Properties predicted by machine learning (not simulated directly)

Fe₃Cr intermetallic (P4/mmm)
functional: ML-r²SCAN
vibrational free energy at 100 K: 40 meV/atom

H16C19 (Amm2)
functional: ML-r²SCAN
vibrational free energy at 100 K: 207 meV/atom

Ra₂Ca₂OSe₂F₂ (I4/mmm)
functional: ML-r²SCAN
vibrational free energy at 100 K: 26 meV/atom

Ba₂Li₉EuSb₄Se₂ (P1̄)
functional: ML-r²SCAN
vibrational free energy at 100 K: 29 meV/atom

Cs₂Sn(NH₂)₆ (P3c1)
functional: ML-r²SCAN
vibrational free energy at 100 K: 198 meV/atom

NiCr₂Zn intermetallic (P4/mmm)
functional: ML-r²SCAN
vibrational free energy at 100 K: 33 meV/atom

Fe6Ga5 (C2/m)
functional: ML-r²SCAN
vibrational free energy at 100 K: 30 meV/atom

GaIr intermetallic (P4/mmm)
functional: ML-r²SCAN
vibrational free energy at 100 K: 23 meV/atom

iron tantalum selenide (FeTa₂Se₄) (C2/m)
functional: ML-r²SCAN
vibrational free energy at 100 K: 25 meV/atom

strontium cobalt germanide (SrCo₂Ge₂) (I4/mmm)
functional: ML-r²SCAN
vibrational free energy at 100 K: 28 meV/atom

barium sulfide (Ba₃S₂) (R32)
functional: ML-r²SCAN
vibrational free energy at 100 K: 13 meV/atom

BaGeTeO₆ (P3̄1c)
functional: ML-r²SCAN
vibrational free energy at 100 K: 70 meV/atom

Mg2VBi6Te12S2 (F-43m)
functional: ML-r²SCAN
vibrational free energy at 100 K: 9 meV/atom

HfB₂ (hafnium diboride) (P6/mmm)
functional: ML-r²SCAN
vibrational free energy at 100 K: 88 meV/atom

PrOCl (praseodymium oxide chloride) (P4/nmm)
functional: ML-r²SCAN
vibrational free energy at 100 K: 41 meV/atom

LiCuAsO₄ (Pnma)
functional: ML-r2SCAN+U
vibrational free energy at 100 K: 70 meV/atom

Cu₃Sb₂S₈ (P3̄m1)
functional: ML-r2SCAN+rVV10
vibrational free energy at 100 K: 33 meV/atom

cobalt hafnium silicide (Co₂HfSi) (P422)
functional: ML-r²SCAN
vibrational free energy at 100 K: 38 meV/atom

Bi₂Po₄Se₇ (C2/m)
functional: ML-r2SCAN+rVV10
vibrational free energy at 100 K: 7 meV/atom

calcium iron niobium oxide (Ca₂FeNbO₆) (R3)
functional: ML-r2SCAN+U
vibrational free energy at 100 K: 61 meV/atom

SbF₅ (antimony(V) fluoride) (P6₃/mmc)
functional: ML-r2SCAN+rVV10
vibrational free energy at 100 K: 52 meV/atom

BaZr₂SbAs₃ (R3m)
functional: ML-r²SCAN
vibrational free energy at 100 K: 20 meV/atom

BaGeC (P-3m1)
functional: ML-r²SCAN
vibrational free energy at 100 K: 43 meV/atom

Co₂PdP₂O₇ (P4₂/mmc)
functional: ML-r²SCAN
vibrational free energy at 100 K: 83 meV/atom

Cr₂GeO₅ (Pmmn)
functional: ML-r2SCAN+U
vibrational free energy at 100 K: 80 meV/atom

copper aluminum oxide (Cu₂Al₂O₅) (C2/m)
functional: ML-r²SCAN
vibrational free energy at 100 K: 75 meV/atom

Hf₂CuGe₃Te (P4/nmm)
functional: ML-r2SCAN+rVV10
vibrational free energy at 100 K: 23 meV/atom

SiTcGeS₆ (R3m)
functional: ML-r2SCAN+rVV10
vibrational free energy at 100 K: 47 meV/atom

SrBiO2I (Cmcm)
functional: ML-r²SCAN
vibrational free energy at 100 K: 33 meV/atom

RbFeO2 (Pna21)
functional: ML-r²SCAN
vibrational free energy at 100 K: 48 meV/atom

hafnium scandium nitride (Hf₅Sc₅N₂) (P1̄)
functional: ML-r²SCAN
vibrational free energy at 100 K: 35 meV/atom

SrLaY₃Ge₃O₁₃ (P6₃)
functional: ML-r²SCAN
vibrational free energy at 100 K: 63 meV/atom